Estimates for ideal, clean interfaces

crystal  theory  remark  ideal work of separation [J m⁻²]
cubic magnesium stannide (111) with an α-Ta(110) overlayer  surrogate r2SCAN+rVV10  this method failed a lab check: work of separation  1.91